Estimated by a model fitted to DFT

Within surrogate r2SCAN, interstitial vanadium diffusion in 4H-silicon carbide (charge state +3) is found to have a migration barrier of 2.92 eV.
Within ML-predicted r2SCAN, mobile interstitial W [0] in bixbyite Sc2O3 is found to have a migration enthalpy of 2.03 eV.
Within ML-r2SCAN, Ge_Ta + V_Ta complex in TaC (space group Fm-3m) (rock-salt) is found to have an energy barrier for diffusion (excluding formation) of 4.38 eV.
Lu hopping via vacancies in Y2O3 (space group Ia-3) (bixbyite, on Y's site, paired with a vacancy of Y, charge -3) was studied in ML-HSE06, where its long-range migration barrier equals 2.9 eV.
Ge hopping via vacancies in NiSi2 (space group Fm-3m) (fluorite-type, on Ni's site, paired with a vacancy of Ni) was studied in surrogate r2SCAN, where its migration barrier equals 3.19 eV.
Within ML-predicted HSE06, interstitial Ca atoms, q = +2 in cuprite Cu2O is found to have an activation energy for migration of 0.31 eV.
Within ML-predicted HSE06, interstitial Sb atoms [-1] in zircon, ZrSiO4 is found to have a migration barrier of 0.53 eV.
Migration of the vanadium interstitial in monoclinic ZrO2 (1+ charge state) was studied in ML-predicted r2SCAN meta-GGA, where its migration barrier equals 2.7 eV.
W_i [+1] in garnet Y3Al5O12 was studied in ML-HSE06, where its energy barrier for diffusion (excluding formation) equals 1.22 eV.
B in interstitial configuration in the +1 charge state in BeO (wurtzite) was studied in estimated r2SCAN, where its long-range migration barrier equals 1.24 eV.
Within ML-estimated r2SCAN, the Br_O–V_O complex in charge state +3 in hexagonal La2O3 is found to have an energy barrier for diffusion (excluding formation) of 1.59 eV.
Within estimated r2SCAN, mobile interstitial Ru in the +1 charge state in zinc-blende GaSb is found to have a kinetic barrier to long-range diffusion of 0.62 eV.